Surrogate-model predictions

Within estimated r2SCAN+rVV10, Cu (111) with a Cu₃Au (110) overlayer is found to have a work of separation per unit area of 2.98 J m-2.
Within estimated r2SCAN+rVV10, BaS (100) with an AuSn (101̄1) overlayer (remark: this method failed a lab check: work of separation) is found to have a work of separation per unit area of 0.75 J m-2.
Within estimated r2SCAN+rVV10, CaMg₂As₂ (101̄1) with a NbAs (001) overlayer (remark: this method failed a lab check: work of separation) is found to have a work of separation per unit area of 1.91 J m-2.
Within estimated r2SCAN+rVV10, Pd₃B (001) with a Cd (0001) overlayer is found to have a work of separation per unit area of 2.26 J m-2.
Within estimated r2SCAN+rVV10, Pm-3m TiRe(100) on C2/m CuAl(11-2) is found to have a work of separation per unit area of 4.28 J m-2.
BaMg₂P₂ (0001) with a BAs (111)A overlayer was studied in estimated r2SCAN+rVV10, where its work of separation per unit area equals 1.11 J m-2.
Within estimated r2SCAN+rVV10, LuMg (100) with a hexagonal NbN (101̄0) overlayer is found to have a work of separation per unit area of 3.38 J m-2.
Within estimated r2SCAN+rVV10, Sc₄C₃ (100) with a NbC (100) overlayer (remark: this method failed a lab check: work of separation) is found to have a work of separation per unit area of 2.61 J m-2.
Sc₂O₃ (100) with a TiSi₂ (010) (Cmcm) overlayer was studied in estimated r2SCAN+rVV10 (remark: this method failed a lab check: work of separation), where its work of separation per unit area equals 1.42 J m-2.
P63/mcm Hf5Si3(10-10) on Cmce CoGe2(201) was studied in estimated r2SCAN+rVV10, where its work of separation per unit area equals 3.7 J m-2.
FeNi₃ (111) with a Ni (100) overlayer was studied in estimated r2SCAN+rVV10, where its work of separation per unit area equals 4.28 J m-2.
Within estimated r2SCAN+rVV10, R-3c Ni3C(01-12) on Fd-3m MgCu2(110) is found to have a work of separation per unit area of 3.57 J m-2.